ML estimates for possibly hypothetical materials (not simulated directly):

ML-r²SCAN predicts that Sr4In4Au3 (space group Pmmn) has a longitudinal wave velocity of 3.08 km/s. ML-r²SCAN predicts that GaRu4P12 (space group Pmn21) has a longitudinal wave velocity of 7.57 km/s. ML-r²SCAN predicts that Cr2HfIrN (space group Pmm2) has a longitudinal wave velocity of 5.38 km/s. ML-r²SCAN gives TlCu4Se3 (space group P4/mmm) a longitudinal wave velocity of 3.08 km/s. ML-r²SCAN predicts that V6TcPt (space group Pm-3) has a longitudinal wave velocity of 6.48 km/s. ML-r²SCAN predicts that Sc12Zn7Pt4Au (space group Cmmm) has a longitudinal wave velocity of 4.68 km/s. ML-r²SCAN gives Hf6CuBi2 (space group P-62m) a longitudinal wave velocity of 3.94 km/s. ML-r²SCAN gives Mn2SiC (space group P63/mmc) a longitudinal wave velocity of 7.65 km/s. ML-r²SCAN predicts that Ta3Cr7Ga2CoC6 (space group P1) has a longitudinal wave velocity of 6.11 km/s. ML-r²SCAN+U gives SrCaMnGaO5 (space group C2) a longitudinal wave velocity of 6.61 km/s. ML-r²SCAN gives Ca12Cu6Al (space group Im-3) a longitudinal wave velocity of 4.20 km/s. ML-r²SCAN gives BiPtUO6 (space group P-31c) a longitudinal wave velocity of 4.66 km/s.